A machine-learned model estimated all of the following values to approximate the stated functional; they are not calculations or measurements. Some random noise has been added.

The interstitial trapping energy obtained with surrogate HSE06 for the Mn_i defect trapped by a dopant-vacancy complex of composition Si4V in germanium (remark: all defects neutral) is about 4.3 eV.
Going by surrogate HSE06, the binding energy of the added interstitial for a cluster of one B substituted next to a vacancy in silicon after capturing interstitial Ni (remark: all defects neutral) should be about 3.9 eV.
For reference, the surrogate r2SCAN energy of segregation (dopant at the optimal interface site minus dopant in the semiconductor) for an interface between Ru and Ge(110) containing interstitial O (remark: an idealized interface) is about -0.23 eV.
The surrogate r2SCAN result for the relaxed interfacial work of separation of Re(0001) on ζ-Fe2N-type Mo2C(111) with 7.1 atoms of B per square nanometre between them (remark: not checked against measurements) is about 4.42 J/m2.
For monolayer WS2 containing substitutional Mn on the W site and the H_S substitutional defect as nearest neighbours, the surrogate HSE06 defect binding energy (pair and separate parts all uncharged, positive means bound) is 1.79 eV.
Going by surrogate r2SCAN, the segregation energy per dopant atom for an interstitial C atom at the interface that SiGe(110) forms with ZrGe2 (remark: an idealized interface) should be -2.4 eV.
Surrogate r2SCAN | the Sc interstitial at the Pt3Si/SiGe(110) interface (remark: an idealized interface) | minimum segregation energy (interface minus semiconductor interior, at the most favourable site) | -3.07 eV
